Surrogate-model predictions

| formula | space group | case | theory | remark | result |
|---|---|---|---|---|---|
| monoclinic ZrO2 | P21/c | Ba on Zr's site next to Si on O's site | ML-predicted HSE06 hybrid DFT | - | E_bind (positive means attraction) for (Ba_Zr-Si_O)^{-3} from Ba_Zr^{-2} + Si_O^{-1} 0.15 eV |
| 4H-SiC | P63mc | B on Si's site next to Be on C's site | ML-HSE06 hybrid DFT | shallow levels aren't counted | (-3/-2) triple acceptor level above the valence band 2.81 eV |
| tetragonal strontium titanate | - | Fe_Ti-F_i pair | estimated HSE06 hybrid DFT | shallow levels aren't counted | (-2/-1) double acceptor level above the valence band 1.01 eV |
| 2H-tungsten diselenide | - | B_W-Te_Se pair | estimated HSE06 hybrid DFT | shallow levels aren't counted | (-2/-1) double acceptor level above the valence band 0.74 eV |
| silicon-I | - | Ag_Si-V_Si pair | ML-predicted HSE06 hybrid DFT | shallow levels aren't counted | (-1/0) acceptor level above the valence band 0.41 eV |
| cuprite (cuprous oxide) | - | Na_Cu-Y_Cu pair | estimated HSE06 hybrid DFT | - | E_bind (positive means attraction) for (Na_Cu-Y_Cu)^{+1} from Na_Cu^{0} + Y_Cu^{+1} 0.18 eV |
| c-boron nitride | - | O_N-Sb_B pair | ML-HSE06 hybrid DFT | - | E_bind (positive means attraction) for neutral pair from neutral constituents 3 eV |
| bulk 2H-tungsten disulfide | P6_3/mmc | interstitial As diffusion, triply positive | ML-predicted HSE06 hybrid DFT | - | migration barrier 1.3 eV |
| zinc-blende cadmium telluride | F-43m | Hf_Cd-Li_Cd pair | surrogate HSE06 hybrid DFT | - | E_bind (positive means attraction) for Fermi energy at mid-gap 0.58 eV |
| α-quartz silica | P3_221 | Te_O-O_i pair | estimated HSE06 hybrid DFT | shallow levels aren't counted | (-1/0) acceptor level above the valence band 5.05 eV |
| Ge | Fd-3m | Ta migration by the interstitial mechanism, diamond-cubic, charge +2 | ML-HSE06 hybrid DFT | - | migration barrier 1.62 eV |
| alpha-alumina | R-3c | Be_Al-C_O pair | surrogate HSE06 hybrid DFT | - | E_bind (positive means attraction) for (Be_Al-C_O)^{+3} from Be_Al^{-1} + C_O^{+4} 3.94 eV |